{"formula": "barium silver oxide BaAgO2", "sg": "C2/m", "xc": "ML-DFT (r2SCAN)", "electron effective mass [electron masses]": 1.34}
{"formula": "LaTeF", "sg": "P4/nmm", "xc": "ML-DFT (r2SCAN)", "electron effective mass [electron masses]": 0.40}
{"formula": "lutetium magnesium rhenium oxide LuMgReO6", "sg": "P312", "xc": "ML-DFT (r2SCAN)", "electron effective mass [electron masses]": 1.36}
{"formula": "Na4NiPd3F24", "sg": "P63", "xc": "ML-DFT (r2SCAN)", "electron effective mass [electron masses]": 22.2}
{"formula": "VF3·2H2O", "sg": "P2_1/c", "xc": "ML-r2SCAN+U+rVV10", "electron effective mass [electron masses]": 31}
{"formula": "strontium lanthanum chromium oxide Sr2LaCrO6", "sg": "C2/m", "xc": "ML-r2SCAN+U", "electron effective mass [electron masses]": 1.60}
{"formula": "Al4Ga3BN8", "sg": "P2", "xc": "ML-DFT (r2SCAN)", "electron effective mass [electron masses]": 0.33}
{"formula": "holmium copper manganese oxide Ho2CuMnO6", "sg": "C2/m", "xc": "ML-r2SCAN+U", "electron effective mass [electron masses]": 1.89}
{"formula": "Pr2GeO4(CN2)", "sg": "P-1", "xc": "ML-DFT (r2SCAN)", "electron effective mass [electron masses]": 1.20}
{"formula": "C13H12FNO4", "sg": "P-1", "xc": "ML-r2SCAN+rVV10", "electron effective mass [electron masses]": 8.4}
{"formula": "K3GaSiO5", "sg": "Pna2_1", "xc": "ML-DFT (r2SCAN)", "electron effective mass [electron masses]": 0.48}
{"formula": "PtMnP2O7", "sg": "P2_1/c", "xc": "ML-r2SCAN+U", "electron effective mass [electron masses]": 6.3}
{"formula": "chromium nickel molybdenum oxide CrNi2Mo3O12", "sg": "P2_1", "xc": "ML-r2SCAN+U", "electron effective mass [electron masses]": 11.0}
{"formula": "barium manganese ruthenium oxide Ba10Mn6Ru9O40", "sg": "C2/m", "xc": "ML-DFT (r2SCAN)", "electron effective mass [electron masses]": 9.9}
{"formula": "barium calcium oxide BaCa2O3", "sg": "P-3m1", "xc": "ML-DFT (r2SCAN)", "electron effective mass [electron masses]": 0.59}
{"formula": "gold scandium sulfide AuScS2", "sg": "C2/c", "xc": "ML-DFT (r2SCAN)", "electron effective mass [electron masses]": 0.50}